Predictions of a model fitted to DFT for materials that may not exist.

ML-r2SCAN with HSE06 band edges run on BaLa2PtO5 (barium lanthanum platinum oxide) in P4/mbm, #127, Tb incorporated on the Ba sublattice (remark: further charges may be stable; 4f levels left out) finished: transition level above valence band (+1/0) = 2.8 eV
ML-r2SCAN run on Zn15Pt2Au4 in Cmmm finished: plasma frequency = 6.3 eV
ML-HSE06 + spin-orbit coupling run on MgS0.3125Te0.6875/Hg0.5Zn0.25Mg0.25Se heterostructure, (001) orientation, at the in-plane lattice constant of MgS0.3125Te0.6875 (remark: this method failed a lab check) finished: electron barrier from the first layer into the second = -1.6 eV
ML-r2SCAN run on amorphous Al44As43Y13 oxide (remark: a learned potential made the glass) finished: formation energy = -2.7 eV/atom
ML-r2SCAN run on Mo3Fe2GaN (molybdenum iron gallium nitride) in Fd-3m, #227 finished: energy of formation = -0.2 eV per atom
ML-r2SCAN+rVV10 run on a-Hf–Ba–Mg–O (17.7 at.% Hf, 15.6 at.% Ba, 7.8 at.% Mg and 58.8 at.% O) (remark: a learned potential made the glass) finished: density = 6.6 g/cm³
ML-r2SCAN+rVV10 run on Rb2Tl2Hf5O12 in P-3 finished: hole mass = 1.9 m_e
ML-RPBE run on Ca5Ge3O11(0 1 -1) in P-1, #2 finished: adsorption energy of O by RPBE = 2.7 eV